Surrogate-model predictions

Calculations on Ga-site Al neighboring Ga-site B in indium gallium zinc oxide in P2/m (ordered arrangement of the alloy atoms) with ML-HSE06 yield an E_b (energy cost of separating the pair) for Al_Ga^× + B_Ga^× -> (Al_Ga-B_Ga)^× of 0.03 eV.
Calculations on S hopping between interstitial positions in germanium(IV) oxide in P42/mnm (rutile, doubly negative) with ML-estimated HSE06 yield a migration barrier of 0.71 eV.
Calculations on O-site C neighboring Al-site Si in theta-aluminum(III) oxide in C2/m with surrogate HSE06 (remark: shallow levels aren't counted) yield a (4+/3+) charge transition level below the CBM of 5.49 eV.
Calculations on S-site Se neighboring a Co interstitial in zinc-blende ZnS with estimated HSE06 yield an E_b (energy cost of separating the pair) for neutral pair from neutral constituents of 0.16 eV.
With estimated HSE06, we obtain for Hf-site Sn neighboring Si-site Ti in hafnon (hafnium(IV) silicate) an E_b (energy cost of separating the pair) for neutral pair from neutral constituents of 0.18 eV.
Calculations on K on Zr's site next to interstitial N in monoclinic ZrO2 in P21/c with surrogate HSE06 yield an E_b (energy cost of separating the pair) for Fermi level at the host's own trapped hole's level of -0.05 eV.
With ML-estimated r²SCAN, we obtain for Ni hopping between interstitial positions in gallium monophosphide in F-43m (zinc-blende, singly positive) a migration barrier of 0.41 eV.
Calculations on Ca-site Hf neighboring a native F interstitial in fluorite calcium difluoride with ML-predicted HSE06 (remark: shallow levels aren't counted) yield a (+/0) charge transition level below the CBM of 1.76 eV.
Calculations on antisite B on the N sublattice neighboring a Fe interstitial in hexagonal boron nitride with ML-estimated HSE06 (remark: shallow levels aren't counted) yield a (−/2−) charge transition level above the VBM of 5.53 eV.
With ML-estimated HSE06, we obtain for Ti-site K neighboring a Co interstitial in anatase (titanium(IV) oxide) (remark: shallow levels aren't counted) a (−/2−) charge transition level above the VBM of 3.11 eV.
With estimated HSE06, we obtain for Hf-site La neighboring a F interstitial in m-hafnium(IV) oxide an E_b (energy cost of separating the pair) for neutral pair from neutral constituents of 1.79 eV.
Calculations on C on Se's site next to a vacancy of W in 2H-WSe2 in P63/mmc with estimated HSE06 yield an E_b (energy cost of separating the pair) for E_F at the VBM of 1.2 eV.